Estimated by a model fitted to DFT

{"compound": "4H-SiC", "system": "nearest-neighbour pair of B on the C sublattice and Mg at a site normally held by Si", "method": "estimated HSE06", "remark": "shallow levels aren't counted", "+2/+1 ionization level above the VBM [eV]": 0.11}
{"compound": "polar orthorhombic HfO2", "system": "one In atom in place of a host Hf atom and the S-on-O substitution on neighbouring sites", "method": "ML-estimated HSE06", "remark": "shallow levels aren't counted", "(-1/-2) level measured from the valence band maximum [eV]": 5.89}